Neural-network predictions for real and hypothetical materials.

Within ML-r2SCAN+rVV10 with HSE06 band edges, P21/c SrNb2O6(101) on I-42d AgAlTe2(101) is found to have a ΔE_v (film relative to the substrate) of -3.49 eV.
Within ML-r2SCAN+rVV10 with HSE06 band edges, the β-PbF2(111)/rhombohedral MgB9N(10-11) interface is found to have a ΔE_v (film relative to the substrate) of -2.56 eV.
Within ML-r2SCAN+rVV10 with HSE06 band edges, the monoclinic V2O5(001)/6H SiC(0001)A interface, fit 2 is found to have a ΔE_v (film relative to the substrate) of -0.84 eV.
the orthorhombic GeAsSe(001)/cubic ZnS(110) interface was studied in ML-r2SCAN+rVV10 with HSE06 band edges, where its ΔE_v (film relative to the substrate) equals 0.49 eV.